# Learned estimates of DFT results for known or invented materials (not simulated directly)

We ran ML-r²SCAN+rVV10 on C₂H₆ClCuN₇ [P4/mmm] and found that its mean electron effective mass is 12 m_e. We ran ML-r2SCAN on Ca6 Ga4 Mo1 O18 Sn4 [Fm-3m] and found that its mean electron effective mass is 0.6 m_e. When Bi7 Ca12 Fe1 O24 [P2] is calculated with ML-r²SCAN+U, the mean electron effective mass is 3 m_e. We ran ML-r²SCAN+rVV10 on Cd4MgTe5 [I-4] and found that its mean electron effective mass is 0.13 m_e.